Estimates from a network trained on simulations for materials that may not exist (not simulated directly):

We ran ML-r²SCAN+U on HoSr3Fe4Mn8O28 (space group P1) and found that its bulk modulus is 140 GPa.
We ran ML-r2SCAN on LaMg2SnSi (space group I4mm) and found that its bulk modulus is 60 GPa.
When NaZr10Te10Rh6 (space group No. 121) is calculated with ML-r2SCAN, the bulk modulus is 77 GPa.
When Ba2Sr3Si5Au10 (space group No. 12) is calculated with ML-r2SCAN, the bulk modulus is 70 GPa.